Hf<sub>10</sub>Fe<sub>2</sub>Ni<sub>5</sub>Ge<sub>3</sub> (space group Amm2)
functional: ML-r2SCAN
Drude plasma energy ħΩ_p: 2.16 eV

Sc<sub>3</sub>NiNb<sub>2</sub>GaAl<sub>2</sub> (space group Amm2)
functional: ML-r2SCAN
Drude plasma energy ħΩ_p: 2.44 eV

Sc<sub>2</sub>Ti<sub>3</sub>B<sub>10</sub> (space group P6/mmm)
functional: ML-r2SCAN
Drude plasma energy ħΩ_p: 4.18 eV

Ca7La15Y14 (space group Pmm2)
functional: ML-r2SCAN
Drude plasma energy ħΩ_p: 1.46 eV